Properties predicted by machine learning

Mg2BiS (magnesium bismuth sulfide) in R-3m; ML-r2SCAN meta-GGA; reflectance at 450 nm 34.5 %
V-Ni-Hf compound V2NiHf in P4/mmm; ML-r2SCAN meta-GGA; reflectance at 450 nm 51.6 %
Ca-La-Ni-Ga compound CaLaNiGa in Amm2; ML-r2SCAN meta-GGA; reflectance at 450 nm 52.5 %
Y3NTe2 in P-3m1; ML-r2SCAN meta-GGA; reflectance at 450 nm 23.3 %
YAgAu3 in I-4m2; ML-r2SCAN meta-GGA; reflectance at 450 nm 48.6 %
Sm3InNi7S20 in P3m1; ML-r2SCAN meta-GGA; reflectance at 450 nm 33.1 %
Au3Ag2Ge3 in Pn-3m; ML-r2SCAN meta-GGA; reflectance at 450 nm 67.4 %
AgCo4Se8 (silver cobalt selenide) in F-43m; ML-r2SCAN meta-GGA; reflectance at 450 nm 41.4 %
LaZnAs2 (lanthanum zinc arsenide) in Cmcm; ML-r2SCAN meta-GGA; reflectance at 450 nm 44.1 %
Ba-Zn-Ga compound Ba2ZnGa3 in Fmmm; ML-r2SCAN meta-GGA; reflectance at 450 nm 34.6 %
Co-Ni-Pd compound CoNiPd2 in Pmmn; ML-r2SCAN meta-GGA; reflectance at 450 nm 65.5 %
CaMgZn2Al in I-4m2; ML-r2SCAN meta-GGA; reflectance at 450 nm 60.3 %